Machine-learning estimates, not calculations

Calculations on rhombohedral MgCN2(01-12) with an orthorhombic CaAg(111) overlayer with estimated r²SCAN+rVV10 (remark: this method failed a lab check: work of separation) yield an ideal work of separation of 0.62 J/m^2.

With estimated r²SCAN+rVV10, we obtain for P6/mmm LaGa2(10-12) on Fm-3m VN(100) an ideal work of separation of 1.51 J/m^2.